CdMg2Er2LiO8 (space group P-1) / ML-r2SCAN / m_e* 5.5 mₑ
MgYLa2SiN5 (space group P-1) / ML-r2SCAN+rVV10 / m_e* 0.72 mₑ
FeCdF6 (space group R-3) / ML-r2SCAN / m_e* 4.9 mₑ
Mo2Hg3Nb2O14 (space group P21/c) / ML-r2SCAN+rVV10 / m_e* 1.34 mₑ
CrRaKH6 (space group F-43m) / ML-r2SCAN / m_e* 1.11 mₑ
MgAs2S4 (space group C2/m) / ML-r2SCAN+rVV10 / m_e* 0.35 mₑ
Rb3P5O14 (space group Pbcm) / ML-r2SCAN / m_e* 0.55 mₑ
WO2F2 (space group P-1) / ML-r2SCAN+rVV10 / m_e* 1.45 mₑ
FeAs4 (space group P21/c) / ML-r2SCAN+rVV10 / m_e* 0.73 mₑ
Na2Cd2TeO6 (space group C2/m) / ML-r2SCAN / m_e* 0.37 mₑ
C15H9BrN2O (space group P-1) / ML-r2SCAN+rVV10 / m_e* 5.9 mₑ
PbBa3Br8 (space group I4/mmm) / ML-r2SCAN+rVV10 / m_e* 0.86 mₑ
BaInSiH (space group P3m1) / ML-r2SCAN / m_e* 0.274 mₑ
NaBeNi4Al6O18 (space group P21/m) / ML-r2SCAN / m_e* 4.9 mₑ
KVHSe2O7 (space group P21/m) / ML-r2SCAN / m_e* 6.7 mₑ
Sn2MgO2Br2 (space group C2/m) / ML-r2SCAN+U+rVV10 / m_e* 0.50 mₑ
C10H13N3O (space group P-1) / ML-r2SCAN+rVV10 / m_e* 5.4 mₑ
SrZnMoF7 (space group P21/c) / ML-r2SCAN / m_e* 0.62 mₑ
Sc15FeO24 (space group R-3) / ML-r2SCAN / m_e* 38 mₑ
Zr3AlF15 (space group R-3c) / ML-r2SCAN / m_e* 10.7 mₑ
TlOCl (space group Pmmn) / ML-r2SCAN+rVV10 / m_e* 0.275 mₑ
Ca3B2N4 (space group Cmce) / ML-r2SCAN / m_e* 0.58 mₑ
AcK2RbI6 (space group R3) / ML-r2SCAN+rVV10 / m_e* 1.05 mₑ
InAu3O6 (space group C2/m) / ML-r2SCAN / m_e* 1.20 mₑ